Machine-learning estimates, not calculations

With surrogate r2SCAN+rVV10, we obtain for trigonal Ti2O (01-11) deposited on orthorhombic RuB2 (110) a W_sep of 4.06 J m⁻². With surrogate r2SCAN+rVV10, we obtain for hexagonal Nb2GaC (0001) deposited on cubic Laves phase PrPt2 (100) a W_sep of 3.96 J m⁻². Calculations on tetragonal Zr3Te (100) deposited on rhombohedral Ba2NF (10-14) with surrogate r2SCAN+rVV10 (remark: this method failed a lab check: work of separation) yield a W_sep of 1.59 J m⁻². With surrogate r2SCAN+rVV10, we obtain for tetragonal NbTe4 (110) deposited on hexagonal Zn (0001) a W_sep of 0.46 J m⁻².